# Surrogate-model predictions for possibly hypothetical materials (not first-principles results)

Pnma YScO3(110) on I4/mmm CaO2(001) by ML-r2SCAN+rVV10 with HSE06 band edges => valence offset (film less substrate) -0.02 eV
BaRu2Ge2 [I4/mmm] by ML-r²SCAN => formation energy -0.52 eV/atom